Estimates from a network trained on simulations for possibly hypothetical materials:

When glassy germanium niobium lead oxide (Nb/(Ge+Nb+Pb) = 0.25, Pb/(Ge+Nb+Pb) = 0.13) is calculated with ML-r²SCAN with HSE06's shift (remark: a learned potential made the glass; this method failed a lab check), the estimated Tauc gap is 4.48 eV.

We ran ML-r²SCAN with HSE06's shift on glassy silicon lithium yttrium oxide (Li/(Si+Li+Y) = 0.31, Y/(Si+Li+Y) = 0.09) (remark: a learned potential made the glass; this method failed a lab check) and found that its estimated Tauc gap is 6.67 eV.

When glassy sodium tantalum oxide (Ta/(Na+Ta) = 0.45) is calculated with ML-r²SCAN with HSE06's shift (remark: a learned potential made the glass; this method failed a lab check), the estimated Tauc gap is 4.89 eV.

We ran ML-r²SCAN with HSE06's shift on glassy Zr–Te–S (50 at.% Zr, 29 at.% Te and 21 at.% S) (remark: a learned potential made the glass; this method failed a lab check) and found that its estimated Tauc gap is 2.19 eV.

When amorphous Si44Hf34La22 oxynitride with 50% N is calculated with ML-r²SCAN with HSE06's shift (remark: a learned potential made the glass; this method failed a lab check), the estimated Tauc gap is 3.85 eV.

We ran ML-r²SCAN with HSE06's shift on glassy B–Se (46 at.% B and 54 at.% Se) (remark: a learned potential made the glass; this method failed a lab check) and found that its estimated Tauc gap is 2.62 eV.

We ran ML-r²SCAN with HSE06's shift on glassy yttrium zirconium silicon oxide (Zr/(Y+Zr+Si) = 0.13, Si/(Y+Zr+Si) = 0.07) (remark: a learned potential made the glass; this method failed a lab check) and found that its estimated Tauc gap is 5.36 eV.

When glassy TiMgON (26.8 at.% Ti, 14.4 at.% Mg, 39.9 at.% O and 18.8 at.% N) is calculated with ML-r²SCAN with HSE06's shift (remark: a learned potential made the glass; this method failed a lab check), the estimated Tauc gap is 3.32 eV.

When amorphous Ta66Ga34 oxide is calculated with ML-r²SCAN with HSE06's shift (remark: a learned potential made the glass; this method failed a lab check), the estimated Tauc gap is 4.82 eV.

When glassy Sb–Se–S (14 at.% Sb, 67 at.% Se and 19 at.% S) is calculated with ML-r²SCAN with HSE06's shift (remark: a learned potential made the glass; this method failed a lab check), the estimated Tauc gap is 1.39 eV.

When amorphous Mo70Ge19Ti11 oxide is calculated with ML-r²SCAN with HSE06's shift (remark: a learned potential made the glass; this method failed a lab check), the estimated Tauc gap is 4.02 eV.

We ran ML-r²SCAN with HSE06's shift on glassy Te–Se (12 at.% Te and 88 at.% Se) (remark: a learned potential made the glass; this method failed a lab check) and found that its estimated Tauc gap is 1.22 eV.